Machine-learning estimates, not calculations

With ML-HSE06, we obtain for a Sc–N defect pair (Sc_Hf–N_O) in baddeleyite-type hafnium dioxide a binding energy (positive if they attract) (between neutral defects) of 1.64 eV.

Calculations on Se on Si's site next to interstitial Cr in diamond cubic Si in Fd-3m with estimated HSE06 yield a binding energy (positive if they attract) (between neutral defects) of 0.98 eV.